{"compound": "MgCu2Tl2Te4(110) surface", "space_group": "Fmm2", "method": "ML-r²SCAN+rVV10", "ionization potential (IP) [eV]": 4.76}
{"compound": "a-Hf0.66Al0.24Li0.1O1.73", "method": "ML-r²SCAN+rVV10", "remark": "a learned potential made the glass", "Young's modulus [GPa]": 146}
{"compound": "Be3Rh4Al(111) surface", "space_group": "P4/mmm", "method": "ML-r2SCAN meta-GGA", "WF [eV]": 4.58}
{"compound": "V2H on CdSe(0001)", "method": "ML-r²SCAN with HSE06 band edges", "remark": "this method failed a lab check", "φBn [eV]": -0.40}
{"compound": "CaSb2Mo2As2PbO16", "space_group": "P-1", "method": "ML-r2SCAN meta-GGA", "predicted electronic band gap [eV]": 2.92}
{"compound": "Bi2AlK3", "space_group": "Ibam", "method": "ML-r²SCAN+rVV10", "G [GPa]": 8.0}
{"compound": "La3Lu9AgSeO6", "space_group": "Pm", "method": "ML-r²SCAN+rVV10", "bulk modulus [GPa]": 85}
{"compound": "Ti2GeO5", "space_group": "P-3", "method": "ML-r²SCAN+U", "electron effective mass [m0]": 2.69}
{"compound": "Nb7Ag3O19", "space_group": "P63/m", "method": "ML-HSE06 hybrid DFT", "predicted electronic band gap [eV]": 2.74}
{"compound": "amorphous silicon lanthanum magnesium oxynitride (La/(Si+La+Mg) = 0.25, Mg/(Si+La+Mg) = 0.21, N/(N+O) = 0.08)", "method": "an ML model of a learned potential", "mass density [g/cm^3]": 3.73}
{"compound": "Ba2YSe3", "space_group": "C2/m", "method": "ML-r²SCAN+rVV10", "predicted electronic band gap [eV]": 0.00}
{"compound": "LiSbW3Se2S14", "space_group": "I-4", "method": "ML-r²SCAN+rVV10", "αV/3 at room temperature [ppm/°C]": 14.6}
{"compound": "Bi2Se2S", "space_group": "R3m", "system": "P_S", "method": "ML-DD-RSH-CAM", "remark": "further charges may be stable", "E(+1/0) - E_VBM [eV]": 0.25}
{"compound": "AgCu4Sc5(115) surface", "space_group": "P4/mmm", "method": "ML-r2SCAN meta-GGA", "WF [eV]": 3.53}
{"compound": "Al2InAs3", "space_group": "Cmcm", "method": "ML-r2SCAN meta-GGA", "remark": "without LO-TO splitting", "top zone-centre optical mode [cm⁻¹]": 387}
{"compound": "CrScZnS4", "space_group": "Imma", "system": "300 K", "method": "ML-r²SCAN+rVV10", "κ_lat without phonon-isotope scattering [W/m-K]": 12.6}